RbTl2SeF (space group P21/m)
functional: ML-r2SCAN + SOC
SOC-induced spin-splitting parameter α (conduction band): 0.0000 eV Å

Cs₂Ge(PO₄)₂ (space group P3̄, trigonal)
functional: ML-r2SCAN + SOC
SOC-induced spin-splitting parameter α (conduction band): 0.0000 eV Å

Cs₃Li₂CeCl₉ (space group P3̄m1, trigonal)
functional: ML-r2SCAN + SOC
SOC-induced spin-splitting parameter α (conduction band): 0.0000 eV Å

RbNa3Hf4In4O16 (space group P21/m)
functional: ML-r2SCAN + SOC
SOC-induced spin-splitting parameter α (conduction band): 0.0000 eV Å

K₅LaLuO₄F₉ (space group C2/c, monoclinic)
functional: ML-r2SCAN + SOC
SOC-induced spin-splitting parameter α (conduction band): 0.0000 eV Å

KThAuSe₃ (space group Cmcm, orthorhombic)
functional: ML-r2SCAN + SOC
SOC-induced spin-splitting parameter α (conduction band): 0.0000 eV Å

NiC₂ (space group Pnma, orthorhombic)
functional: ML-r2SCAN + SOC
SOC-induced spin-splitting parameter α (conduction band): 0.0000 eV Å

Li₂BO₂F (space group Cmcm, orthorhombic)
functional: ML-r2SCAN + SOC
SOC-induced spin-splitting parameter α (conduction band): 0.0000 eV Å

ordered TlSn₀.₅Ge₀.₅Cl₃ (space group Cm, monoclinic)
functional: ML-r2SCAN + SOC
SOC-induced spin-splitting parameter α (conduction band): 0.3567 eV Å

FrAcTiTe₄ (space group P2₁/m, monoclinic)
functional: ML-r2SCAN + SOC
SOC-induced spin-splitting parameter α (conduction band): 0.0000 eV Å

B₂RuWC₂O₁₂ (space group Ibam, orthorhombic)
functional: ML-r2SCAN + SOC
SOC-induced spin-splitting parameter α (conduction band): 0.0000 eV Å

Li₆NICl₂ (space group R3̄, rhombohedral)
functional: ML-r2SCAN + SOC
SOC-induced spin-splitting parameter α (conduction band): 0.0000 eV Å

NaPbPaS₄ (space group Imma, orthorhombic)
functional: ML-r2SCAN + SOC
SOC-induced spin-splitting parameter α (conduction band): 0.0000 eV Å

Rb3Cu2Cl2F5 (space group I4/mmm)
functional: ML-r2SCAN + SOC
SOC-induced spin-splitting parameter α (conduction band): 0.0000 eV Å

Ag₂Pd(SO₄)₂ (space group P1̄, triclinic)
functional: ML-r2SCAN + SOC
SOC-induced spin-splitting parameter α (conduction band): 0.0000 eV Å

ordered Cs₁.₅Rb₀.₅CuH₃ (space group P3̄m1, trigonal)
functional: ML-r2SCAN + SOC
SOC-induced spin-splitting parameter α (conduction band): 0.0000 eV Å